Values estimated by a neural network for possibly hypothetical materials (not simulated directly)

ML-r2SCAN shifted to the HSE06 gap predicts that Li5Gd7Np7Fe3O36 (P1) has an estimated offset of the absorption onset above the band gap of 0.116 eV.
ML-r2SCAN+rVV10 shifted to the HSE06 gap predicts that LiGeAsS3 (P3m1) has an estimated offset of the absorption onset above the band gap of 0.256 eV.
ML-r2SCAN shifted to the HSE06 gap gives SrNiOS (Pca21) an estimated offset of the absorption onset above the band gap of 0.206 eV.
ML-r2SCAN shifted to the HSE06 gap gives BaCuO2 (P3121) an estimated offset of the absorption onset above the band gap of 0.071 eV.
ML-r2SCAN+rVV10 shifted to the HSE06 gap predicts that Tl2CdSnBr6 (R3) has an estimated offset of the absorption onset above the band gap of 0.476 eV.
ML-r2SCAN+rVV10 shifted to the HSE06 gap gives KLiThTeSe2 (Cmcm) an estimated offset of the absorption onset above the band gap of 0.402 eV.
ML-r2SCAN shifted to the HSE06 gap + spin-orbit coupling predicts that LiBiSnTe3 (P21/m) has an estimated offset of the absorption onset above the band gap of 0.117 eV.
ML-r2SCAN+U+rVV10 shifted to the HSE06 gap predicts that CsMo2H5BrCl8 (Cmcm) has an estimated offset of the absorption onset above the band gap of 0.190 eV.
ML-r2SCAN shifted to the HSE06 gap gives Ra6Y2Ga4O15 (C2) an estimated offset of the absorption onset above the band gap of 0.114 eV.
ML-r2SCAN+rVV10 shifted to the HSE06 gap gives C4HCl2NO2 (P21/c) an estimated offset of the absorption onset above the band gap of 0.077 eV.
ML-r2SCAN+rVV10 shifted to the HSE06 gap gives Li4H6C6N4OF2 (P-1) an estimated offset of the absorption onset above the band gap of 0.119 eV.
ML-r2SCAN+U shifted to the HSE06 gap gives Pb8MnSi6O21 (R-3c) an estimated offset of the absorption onset above the band gap of 0.492 eV.